Machine-learning estimates, not calculations

ML-predicted r²SCAN+rVV10 gives orthorhombic PdSi(011) on top of hexagonal CaAgAs(10-10) (remark: this method failed a lab check: work of separation) a work of separation of 1.82 J/m².
ML-predicted r²SCAN+rVV10 predicts that Fd-3m ZrW2(100) on Pm-3n Nb3Ge(100) has a work of separation of 5.85 J/m².
ML-predicted r²SCAN+rVV10 predicts that α-Ta(100) on top of orthorhombic ScSi(111) has a work of separation of 3.23 J/m².
ML-predicted r²SCAN+rVV10 predicts that hexagonal MnBi(10-10) on top of tetragonal WSi2(001) has a work of separation of 1.55 J/m².
ML-predicted r²SCAN+rVV10 predicts that tetragonal BaWO4(001) on top of tetragonal Sr3Ti2O7(001) has a work of separation of 0.84 J/m².
ML-predicted r²SCAN+rVV10 gives I4/mcm Ta5Ge3(110) on P-3m1 ThCu2P2(0001) (remark: this method failed a lab check: work of separation) a work of separation of 2.63 J/m².
ML-predicted r²SCAN+rVV10 gives P63/mmc Hf(10-11) on R-3m PtCoO2(01-12) a work of separation of 4.68 J/m².
ML-predicted r²SCAN+rVV10 predicts that tetragonal NbAs(103) on top of rhombohedral NdAlO3(10-14) (remark: this method failed a lab check: work of separation) has a work of separation of 1.05 J/m².
ML-predicted r²SCAN+rVV10 gives trigonal Ge2As2Te5(0001) on top of vacancy-ordered double perovskite Cs2ZrCl6(111) a work of separation of 0.23 J/m².
ML-predicted r²SCAN+rVV10 gives P63/mmc Lu(0001) on Pnma Co2Si(101) a work of separation of 4.3 J/m².
ML-predicted r²SCAN+rVV10 predicts that WC-type ZrTe(10-10) on top of perovskite GdGaO3(100) (remark: this method failed a lab check: work of separation) has a work of separation of 0.44 J/m².
ML-predicted r²SCAN+rVV10 predicts that TiSi2(111) [Fddd] on top of fcc Cu(110) has a work of separation of 2.87 J/m².
ML-predicted r²SCAN+rVV10 predicts that tetragonal TaMoN(001) on top of cubic LaSb(100) has a work of separation of 1.16 J/m².
ML-predicted r²SCAN+rVV10 predicts that tetragonal MoSi2(110) on top of orthorhombic Ru5Si3(010) has a work of separation of 4.18 J/m².
ML-predicted r²SCAN+rVV10 predicts that cubic Sc3InN(111) on top of C15 PrMg2(111) has a work of separation of 2.38 J/m².
ML-predicted r²SCAN+rVV10 gives hcp Os(0001) on top of trigonal BaMg2Sb2(10-11) (remark: this method failed a lab check: work of separation) a work of separation of 1.73 J/m².
ML-predicted r²SCAN+rVV10 predicts that P6222 TaGe2(0001) on P63mc CdSe(0001)A (remark: this method failed a lab check: work of separation) has a work of separation of 1.12 J/m².
ML-predicted r²SCAN+rVV10 predicts that Pmn21 TaIrTe4(001) on Fm-3m Al(100) has a work of separation of 0.47 J/m².
ML-predicted r²SCAN+rVV10 gives orthorhombic Cr3C2(100) on top of PuBr3-type DyCl3(010) (remark: this method failed a lab check: work of separation) a work of separation of 1.07 J/m².
ML-predicted r²SCAN+rVV10 predicts that orthorhombic perovskite SrRuO3(010) on top of orthorhombic SiS2(010) (remark: this method failed a lab check: work of separation) has a work of separation of 0.83 J/m².
ML-predicted r²SCAN+rVV10 gives Fd-3m LaRu2(100) on I-42m NiSi3P4(100) (remark: this method failed a lab check: work of separation) a work of separation of 3.44 J/m².
ML-predicted r²SCAN+rVV10 gives P4132 Ta3Al2C(100) on Fm-3m NaI(100) (remark: this method failed a lab check: work of separation) a work of separation of 0.67 J/m².
ML-predicted r²SCAN+rVV10 predicts that α2-Ti3Al(0001) on top of monoclinic TaSb2(10-1) has a work of separation of 2.41 J/m².
ML-predicted r²SCAN+rVV10 gives α-Ti3AlC2(0001) on top of rhombohedral MgB9N(0001) (remark: this method failed a lab check: work of separation) a work of separation of 3.51 J/m².
ML-predicted r²SCAN+rVV10 gives hexagonal TaSi2(10-11) on top of tetragonal Ta5Ge3(110) a work of separation of 4.14 J/m².
ML-predicted r²SCAN+rVV10 gives cubic TmAu(110) on top of tetragonal MnAl(001) a work of separation of 2.58 J/m².
ML-predicted r²SCAN+rVV10 predicts that the rock salt-structured ScN(001)–Bi(0001) interface (remark: this method failed its lab check) has a work of separation of 0.49 J/m².
ML-predicted r²SCAN+rVV10 gives cubic Ir(111) on top of SiO2(110) [I-42d] (remark: this method failed a lab check: work of separation) a work of separation of 1.79 J/m².
ML-predicted r²SCAN+rVV10 predicts that rock-salt TbAs(100) on top of hexagonal NbSi2(0001) has a work of separation of 1.71 J/m².
ML-predicted r²SCAN+rVV10 gives cubic CaS(100) on top of palmierite-type Sr3V2O8(0001) a work of separation of 0.62 J/m².
ML-predicted r²SCAN+rVV10 gives tetragonal MnAl(001) on top of spinel MgSc2S4(100) (remark: this method failed a lab check: work of separation) a work of separation of 1.52 J/m².
ML-predicted r²SCAN+rVV10 gives Rh(001) on Si-ended V3Si(111) (A15 structure) (remark: this method has passed no lab check, and failed one on pairs that react) a work of separation of 5.69 J/m².